Estimated by a model fitted to DFT

When the 1NN complex of N on the Si sublattice with the Li interstitial in diamond cubic Si (Fd-3m) is calculated with estimated HSE06, the binding energy of the neutral pair is 1.45 eV.

We ran ML-predicted HSE06 on the Ca_Y-Mg_Y complex in cubic Y2O3 (remark: shallow levels aren't counted) and found that its 0/-1 level relative to the VBM is 1.31 eV.

When a N interstitial beside a Cr interstitial in rock-salt MgO is calculated with ML-HSE06 (remark: shallow levels aren't counted), the ε(0/-1) − E_V is 5.64 eV.

When C on the Al sublattice adjacent to the Mn-on-Al substitution in wurtzite AlN is calculated with estimated HSE06, the binding energy for E_F pinned at the conduction band's bottom is -0.53 eV.

When the Al_Si-V_Si pair in α-quartz SiO2 is calculated with surrogate HSE06, the fixed-charge binding energy for Al_Si(-1) + v_Si(-2) → Al_Si–v_Si(-3) is -0.62 eV.

We ran ML-estimated HSE06 on the Sc_Hf-Ni_i complex in monoclinic HfO2 (P21/c) and found that its energy released by the reaction Sc_Hf(-1) + Ni_i(+1) → Sc_Hf–Ni_i(0) is 0.57 eV.

We ran ML-predicted HSE06 on the B_Zr-V_O pair in HfZrO4 (Pc) (an ordered alloy) and found that its energy gain upon B_Zr(-1) + v_O(-2) → B_Zr–v_O(-3) is 0.66 eV.

We ran ML-predicted r2SCAN on the interstitial As atom with charge +1 in SnO2 (P42/mnm) (rutile) and found that its rate-limiting migration barrier is 0.88 eV.

When a nearest-neighbor pair of an extra, interstitial Li atom and a F_O substitution in cuprite Cu2O is calculated with ML-HSE06, the binding energy in the neutral charge state is 1.67 eV.

When Mg substituting Ta and migrating via a Ta vacancy in rock-salt TaC is calculated with estimated r2SCAN, the migration energy is 4.5 eV.

We ran surrogate HSE06 on F substituting for O with one N atom in place of a host O atom as its nearest neighbour in ceria (CeO2) (Fm-3m) (remark: shallow levels aren't counted) and found that its transition level above valence band (+6/+5) is 1.05 eV.

We ran ML-HSE06 on a C atom occupying an Al site beside an Al_La substitution in rhombohedral LaAlO3 (remark: shallow levels aren't counted) and found that its ε(+1/-1) − E_V is 4.47 eV.

When the complex formed by a vanadium interstitial defect and an iron interstitial defect in theta-Al2O3 is calculated with ML-estimated HSE06, the binding energy of the complex (Fe_{i}^0 + vanadium_{i}^0 -> (Fe_{i}–vanadium_{i})^0, positive means attraction) is 0.75 eV.

We ran ML-HSE06 on Y on the Ga sublattice directly beside the Nb-on-Ga substitution in wurtzite GaN (remark: shallow levels aren't counted) and found that its +2/+1 level, VBM-referenced is 2.1 eV.

When Ge_i [+2] in bulk 2H-WS2 is calculated with ML-estimated r2SCAN, the long-range migration barrier is 1.38 eV.

We ran ML-estimated HSE06 on a single Fe interstitial immediately neighbouring the Sn_C substitutional defect in 4H-SiC (remark: shallow levels aren't counted) and found that its E(+1/0) − E_VBM is 2.15 eV.